Machine-learning estimates, not calculations

We ran ML-hybrid DFT (HSE06) on a Fe–Sr defect pair (FeHf–SrHf) in m-HfO2 and found that its binding energy (positive means attraction) for neutral defects is 0.97 eV.
We ran surrogate hybrid DFT (HSE06) on a Ca–Mg defect pair (CaGe–MgGe) in α-quartz GeO2 and found that its binding energy (positive means attraction) for (Ca_Ge-Mg_Ge)^× from Ca_Ge^× + Mg_Ge^× is 2.82 eV.